Estimates only: a machine-learned model predicted what each named method would give, and no value below is a calculation or measurement. Some random noise has been added.

Result for a Br-vacancy complex in diamond cubic Si, ML-predicted HSE06 level, binding energy (energy released on pairing) for neutral defects: 3.15 eV.
For the W(110)-on-NaF(001) interface carrying O impurities at 8.4e14 cm⁻² (remark: this method failed a lab check: a work of adhesion's change between two substrates), we find the ML-predicted r2SCAN+rVV10 relaxed separation work (lower of the values for leaving the impurity on the film or on the substrate) to be 0.62 J m⁻².
In the case of an extra H atom between lattice sites at the Hf0.7Al0.3O1.59N0.18/SiGe(100) interface (remark: an idealized interface; a learned potential made the glass), the segregation energy (minimum dopant energy over interface sites minus its energy within the semiconductor) from ML-predicted r2SCAN is -1.2 eV.
In the ML-predicted r2SCAN description of one H atom in an interstitial position located at the Ge(110)/In boundary (remark: an idealized interface), the interface segregation energy is -0.9 eV.
The ML-predicted r2SCAN result for the interface segregation energy (referenced to the dopant inside the semiconductor, negative if the best interface site attracts it) of the PtGe2/Si(110) interface with one W atom in an interstitial position (remark: an idealized interface) is -3.0 eV.
Within the ML-predicted HSE06 approximation, the binding energy of the complex for neutral pair from neutral constituents (isolated defects minus complex) for the barium–tantalum complex (Ba$_{La}$–Ta$_{La}$) in hexagonal lanthanum sesquioxide (P$\bar{3}$m1) takes the value about 4.3 eV.
In ML-predicted r2SCAN+rVV10, the relaxed film-substrate work of separation associated with an interface holding N at a coverage of 1/2 ML between Pt(111) and corundum-type Al2O3(0001) (remark: this method failed a lab check: a work of adhesion's change between two substrates) is 0.35 J m⁻².
If ML-predicted r2SCAN is used for Mo2N(001) coated with CuPd(110), with 8.3 atoms of B per square nanometre at the boundary (remark: not checked against measurements), the resulting work of separation (relaxed, with the impurity staying on whichever surface gives the lower energy) is 2.41 J m⁻².
If ML-predicted HSE06 is used for the palladium-tantalum pair (Pd$_{\mathrm{i}}$–Ta$_{\mathrm{i}}$) in 2H-WSe$_2$, the resulting binding energy for neutral defects (positive = bound) is about 1.0 eV.
Based on ML-predicted r2SCAN, the solute segregation energy (energy with the dopant at its preferred interface site less that with it in the semiconductor) for the Hf0.6Mg0.4O1.6/Si(100) interface with the Bi_Si substitutional defect (remark: an idealized interface; a learned potential made the glass) is estimated at -0.8 eV.
When a pair of adjacent defects in MoS2 monolayer comprising the Si_S substitutional defect and P on the Mo sublattice is treated with ML-predicted HSE06, the binding energy (cost of moving the two defects far apart, all species neutral) is 2.39 eV.
If ML-predicted HSE06 is used for the vacancy-centred Sb2SeV cluster in diamond cubic silicon (Fd-3m), the resulting total association energy (energy released when the vacancy and all dopants come together, all species neutral) is 5.8 eV.
Density functional theory with ML-predicted HSE06 puts the binding energy (neutral pair from neutral constituents, isolated defects minus complex) for O substituting for F neighboring Sn substituting for Ca in fluorite CaF2 at 6.6 eV.
We report the ML-predicted r2SCAN best-site segregation energy (interface minus semiconductor interior) for one B atom in place of a host Si atom at the plane of contact between CoSi and Si(111) (remark: an idealized interface) as -1.1 eV.
Using ML-predicted r2SCAN, we find that the relaxed separation work for a layer of NiAl(110) on a substrate of WSi-terminated W5Si3(110) with 4.5e14 Mg atoms per square centimetre sandwiched between them (remark: not checked against measurements) is 1.3 J m⁻².
The value we adopt for the ML-predicted r2SCAN work of separation of In(101) on baddeleyite-type ZrO2(111) with C at an areal density of 3.4 nm^-2 where the two meet (remark: not checked against measurements) is 0.36 J m⁻².
